Sc5S6 (space group C2/m), Sc and S on each other's sites, charge: 0 by ML-r²SCAN → ΔE for site exchange of a nearby atom pair 8.2 eV
NiPd2Pt2 (space group I4/mmm), palladium–platinum anti-site defect pair, charge: 0 by ML-r²SCAN → ΔE for site exchange of a nearby atom pair 0.1 eV
Cs3Ti2ON3 (space group Pnma), oxygen–nitrogen anti-site defect pair, charge: 0 by ML-r²SCAN → ΔE for site exchange of a nearby atom pair 0.5 eV
kagome-staircase Ni3V2O8, nickel–vanadium anti-site defect pair, charge: 0 by ML-r²SCAN+U → ΔE for site exchange of a nearby atom pair 3.4 eV
SrCuAs2 (space group P4/nmm), copper–strontium anti-site defect pair, charge: 0 by ML-r²SCAN → ΔE for site exchange of a nearby atom pair 3.2 eV
La4Fe4O11 (space group Cmmm), iron–lanthanum anti-site defect pair, charge: 0 by ML-r²SCAN+U → ΔE for site exchange of a nearby atom pair 3.4 eV
SrMgGe (space group Pnma), Mg and Sr on each other's sites, charge: 0 by ML-r²SCAN → ΔE for site exchange of a nearby atom pair 1.7 eV
Y3CuSn3 (space group C2/m), tin–copper anti-site defect pair, charge: 0 by ML-r²SCAN → ΔE for site exchange of a nearby atom pair 1.4 eV
BiMg2NbO6 (space group Cmcm), bismuth–magnesium anti-site defect pair, charge: 0 by ML-r²SCAN → ΔE for site exchange of a nearby atom pair 1.7 eV
Al2MgO4 (space group Pnma), aluminum–magnesium anti-site defect pair, charge: 0 by ML-r²SCAN+U → ΔE for site exchange of a nearby atom pair 2.1 eV
LaIrP (space group Pnma), iridium–lanthanum anti-site defect pair, charge: 0 by ML-r²SCAN → ΔE for site exchange of a nearby atom pair 4.8 eV
CaLa4Si3O13 (space group P63), silicon–lanthanum anti-site defect pair, charge: 0 by ML-r²SCAN → ΔE for site exchange of a nearby atom pair 5.7 eV